Approximate values from a learned model for materials that may not exist (not calculations):

Calculations on RuSnS2 (P4/mmm) with ML-r2SCAN+rVV10 yield a ΔE$_f$ of -0.31 eV per atom.
With ML-HSE06, we obtain for a Si atom occupying a N lattice site in Br$_3$H$_4$MgN (P6$_3$, No. 173) (remark: further charges may be stable) a (0/-) CTL above the VBM of 3.38 eV.
Calculations on Ca$_4$Pt$_5$Se$_{11}$ (Fdd2, No. 43) (temp. 300 K) with ML-r2SCAN yield a lattice thermal conductivity κ$_{pure}$ of isotopically pure material of 1.05 W/m-K.
Calculations on Ge$_4$S$_9$Sr (C2, No. 5) with ML-evGW0 yield an estimated bandgap energy of 4.00 eV.